All values below are estimates from a machine-learned model of what the named method would give, not calculations or measurements. Some random noise has been added.

Estimated segregation energy (energy change on moving the dopant from inside the semiconductor to its most stable interface site) for an extra Ni atom between lattice sites at the junction of PdSn and Si (111) (remark: an idealized interface) (ML-predicted r2SCAN): -1.46 eV.
Result for an interstitial Hf atom next to a substitutional Te impurity at the O site in fluorite cerium(IV) oxide, ML-predicted HSE06 level, E_bind for neutral pair from neutral constituents (isolated defects minus complex): -0.2 eV.
Checked the ML-predicted r2SCAN relaxed work of separation for Ag (001) bonded to Sc<sub>2</sub>O<sub>3</sub> (110) with 2.2 atoms of N per square nanometre in between (remark: not checked against measurements) and got 0.6 J m-2.
Our ML-predicted HSE06 estimate of the binding energy E_b for neutral pair from neutral constituents (positive if bound) for S on O's site next to interstitial Cr in wurtzite ZnO (P63mc) is 0.57 eV.
